1. La2SiAgBPt (space group P-3): ML-r²SCAN lattice vibrational free energy at 600 K -173 meV/atom
2. olivine-type CaMnO4Si: ML-r²SCAN+U lattice vibrational free energy at 600 K -28 meV/atom
3. Ba2PaTa2AsO12 (space group R-3m): ML-r²SCAN lattice vibrational free energy at 600 K -64 meV/atom
4. Co2GaSnS6 (space group R3): ML-r²SCAN+U lattice vibrational free energy at 600 K -103 meV/atom
5. O12PdRuSc3Sn2 (space group #148): ML-r²SCAN lattice vibrational free energy at 600 K -35 meV/atom
6. Ba2CaSi2O7 (space group C2/c): ML-r²SCAN lattice vibrational free energy at 600 K -49 meV/atom
7. Cu2Pb5S7Sr (space group #1): ML-r²SCAN+rVV10 lattice vibrational free energy at 600 K -213 meV/atom
8. AsBi2FeGa2In (space group #62): ML-r²SCAN lattice vibrational free energy at 600 K -221 meV/atom